Surrogate-model predictions

cubic SrTl (111)/monoclinic NiPS₃ (001) interface | surrogate r2SCAN+rVV10 (remark: this method failed a lab check: work of separation) | work of interfacial separation 1 J/m^2
Pnma BaH2(001) on Cmc21 Cs2Se3(110) | surrogate r2SCAN+rVV10 | work of interfacial separation 0.47 J/m^2
hexagonal SrAg₅ (112̄1)/L12 NbIr₃ (111) interface | surrogate r2SCAN+rVV10 | work of interfacial separation 2.81 J/m^2
α-Al (110)/cubic MgAu (111) interface | surrogate r2SCAN+rVV10 | work of interfacial separation 2.22 J/m^2